Estimates, from a fitted model

# ML-estimated highest phonon frequency [cm^-1]; ML-estimated thermal conductivity λ [W/(m K)]; ML-estimated θ_D [K]; ML-estimated volume per atom [Å³/atom]
BrN: 989, 2.03, 117, 28.0
Ag2Ni2Cu2P4S15: 607, 1.05, 246, 20.2
SrLa2NiO5: 736, 2.42, 361, 14.38
Ti3Sc4LaSe12: 299, 0.86, 277, 22.3
Ba2Cd0.94Cu0.06TeO6: 758, 2.95, 363, 14.50
TeN2: 1401, 7.3, 214, 18.88
Sr2Fe0.22Co0.78TeS6: 419, 1.03, 257, 23.7
FeCo2O3: 471, 5.6, 463, 10.06
Sr2Fe0.8Ni0.2TeO6: 759, 3.20, 432, 12.46
La1.17Ga0.03Sr2.7RuO7.31: 739, 1.63, 380, 14.39
SiB6I: 1073, 13.0, 646, 12.14
YGaF4: 509, 1.60, 291, 14.80
ZnS0.97Te0.03: 316, 10.8, 337, 20.1
PrSr2AsO6: 765, 2.15, 444, 14.14
MnBaH9: 2015, 2.24, 346, 9.97
ZnTa2Mg3O9: 818, 3.03, 494, 10.82